Neural-network predictions for real and hypothetical materials

NaCrF4 (P21/c); ML-r²SCAN+U; gravimetric heat capacity at constant volume (298 K) 0.816 kJ/(kg K)
K<sub>5</sub>Rb<sub>5</sub>Zn<sub>4</sub>O<sub>9</sub> (#2); ML-DFT-r2SCAN; gravimetric heat capacity at constant volume (298 K) 0.500 kJ/(kg K)
GdAg<sub>2</sub>In (#225); ML-DFT-r2SCAN; gravimetric heat capacity at constant volume (298 K) 0.202 kJ/(kg K)
CaBi<sub>2</sub>Se<sub>4</sub> (#166); ML-r²SCAN+rVV10; gravimetric heat capacity at constant volume (298 K) 0.219 kJ/(kg K)
AgMgPO<sub>4</sub> (#82); ML-DFT-r2SCAN; gravimetric heat capacity at constant volume (298 K) 0.534 kJ/(kg K)
PbMgCo(PO4)2 (P-1); ML-r²SCAN+U; gravimetric heat capacity at constant volume (298 K) 0.456 kJ/(kg K)
manganese dihydrogen diphosphate (#15); ML-r²SCAN+U; gravimetric heat capacity at constant volume (298 K) 0.725 kJ/(kg K)
Gd<sub>3</sub>ZnN (#63); ML-DFT-r2SCAN; gravimetric heat capacity at constant volume (298 K) 0.213 kJ/(kg K)
TiPSe (P21/c); ML-DFT-r2SCAN; gravimetric heat capacity at constant volume (298 K) 0.426 kJ/(kg K)
Ca<sub>4</sub>Cd<sub>4</sub>SnTe<sub>2</sub>O<sub>7</sub> (#122); ML-DFT-r2SCAN; gravimetric heat capacity at constant volume (298 K) 0.360 kJ/(kg K)
In2Al (Fd-3m); ML-DFT-r2SCAN; gravimetric heat capacity at constant volume (298 K) 0.283 kJ/(kg K)
K<sub>2</sub>P<sub>2</sub>S<sub>6</sub> (#71); ML-r²SCAN+rVV10; gravimetric heat capacity at constant volume (298 K) 0.644 kJ/(kg K)